Every entry in this file is a machine-learned estimate of what the listed functional would return, not a calculated or measured result. Some random noise has been added.

For CuAu(101) in contact with rock salt-structured TaC(001) across an interface containing 3.8e14 atoms/cm² of S (remark: this method has passed no lab check, and failed one on pairs that react), ML-predicted r2SCAN+rVV10 gives the work of adhesion (energy per area to part the interface into relaxed surfaces, leaving the impurity where the energy is lower) as 0.9 J/m².
For the work of adhesion (energy per area to part the interface into relaxed surfaces, leaving the impurity where the energy is lower) for the W(110)/rhombohedral trifluoride-structured AlF3(01-12) stack with B at an areal density of 4.2 nm^-2 between the layers (remark: not checked against measurements), the ML-predicted DFT-r2SCAN value is 0.2 J/m².
According to ML-predicted r2SCAN+rVV10, the relaxed work of separation (impurity left on the energetically preferred surface) for an overlayer of Sn(100) on tugarinovite-structured MoO2(-101) with 7.4 atoms/nm² of C at the buried interface (remark: this method has passed no lab check, and failed one on pairs that react) equals about 0.7 J/m².
Within the ML-predicted DFT-r2SCAN approximation, the interfacial work of separation for Ag(111) on Ti-terminated Mn5Si3-structured Ti5Si3(0001) with O impurities at 1.3e15 cm⁻² between them (remark: not checked against measurements) takes the value 0.3 J/m².
Property: interfacial work of separation (both surfaces relaxed, impurity retained by the one that binds it more strongly); system: Ga(010) deposited over O impurities at 1.3e15 cm⁻² on ζ-Fe2N-structured W2C(111) (remark: not checked against measurements); ML-predicted DFT-r2SCAN value: 1.27 J/m².
With ML-predicted r2SCAN+rVV10, the relaxed work of separation for the Ni(111)/rutile-structured IrO2(110) interface after the addition of an amount of B equivalent to 1/4 ML (remark: this method has passed no lab check, and failed one on pairs that react) is 2.9 J/m².
The impurity-modified work of separation that ML-predicted DFT-r2SCAN assigns to an overlayer of Ag(001) on rutile-structured SnO2(101) with 9.8e14 atoms/cm² of N at the buried interface (remark: not checked against measurements) is 0.1 J/m².
